rhombohedral BaMgNi3O8 (01-12) [R-3m] | ML-DFT (r2SCAN) | VBM depth below vacuum: 5.31 eV
tetragonal ordered Sn0.25Ge0.5Si0.25 (100) [I-42d] | ML-r²SCAN+rVV10 | VBM depth below vacuum: 4.83 eV
cubic Ba3BiI3 (211) [I4_132] | ML-r²SCAN+rVV10 | VBM depth below vacuum: 3.64 eV
tetragonal Cl10PbSr4 (001) [I4/m] | ML-r²SCAN+rVV10 | VBM depth below vacuum: 7.22 eV
InSb3O9 [P21/m], (10-2) surface | ML-DFT (r2SCAN) | VBM depth below vacuum: 7.40 eV
orthorhombic Ge2MgO3 (010) [Pnma] | ML-r²SCAN+rVV10 | VBM depth below vacuum: 5.04 eV
monoclinic ordered Hf0.5Ti0.5RhSb (10-1) [Pm] | ML-r²SCAN+rVV10 | VBM depth below vacuum: 4.13 eV
C10H8N2O3S [P-1], (01-1) surface | ML-DFT (r2SCAN) | VBM depth below vacuum: 5.71 eV
hexagonal BaO3Pt (10-10) [P6_3mc] | ML-r²SCAN+rVV10 | VBM depth below vacuum: 3.62 eV
triclinic In2S5Si (001) [P-1] | ML-r²SCAN+rVV10 | VBM depth below vacuum: 6.69 eV
tetragonal HfO2 (110) [I4/mmm] | ML-DFT (r2SCAN) | VBM depth below vacuum: 6.85 eV
trigonal Cs5Hg5Mn2Pu3Se15 (10-10) [P-3] | ML-r²SCAN+rVV10 | VBM depth below vacuum: 4.37 eV
rhombohedral As6Cs4Ga3K2Na3 (11-20) [R3m] | ML-r²SCAN+rVV10 | VBM depth below vacuum: 2.24 eV
cubic Hf3Mg2O8 (211) [P4_332] | ML-DFT (r2SCAN) | VBM depth below vacuum: 6.28 eV
monoclinic C2N3V (010) [C2/c] | ML-r²SCAN+rVV10 | VBM depth below vacuum: 5.32 eV
rhombohedral Al2MgO6Ti (01-12) [R-3] | ML-r²SCAN+U | VBM depth below vacuum: 6.99 eV
tetragonal AuBa8Bi5 (100) [I-4] | ML-r²SCAN+rVV10 | VBM depth below vacuum: 3.14 eV
orthorhombic Al4Ho2Mg3N10Nd2 (221) [Cmmm] | ML-DFT (r2SCAN) (remark: 4f levels left out) | VBM depth below vacuum: 3.68 eV
Ni(NO3)2 [P21/c], (010) surface | ML-r²SCAN+U+rVV10 | VBM depth below vacuum: 7.98 eV
SrCa2Sb2 [P-3m1], (01-11) surface | ML-DFT (r2SCAN) | VBM depth below vacuum: 3.76 eV
monoclinic Ag2HgS4Sn (001) [C2] | ML-r²SCAN+rVV10 | VBM depth below vacuum: 5.59 eV
orthorhombic CsGdMgTe3 (010) [Cmcm] | ML-r²SCAN+rVV10 | VBM depth below vacuum: 3.26 eV
Si2Te3 [C2], (310) surface | ML-DFT (r2SCAN) | VBM depth below vacuum: 5.34 eV
monoclinic C20H18 (001) [C2] | ML-r²SCAN+rVV10 | VBM depth below vacuum: 4.70 eV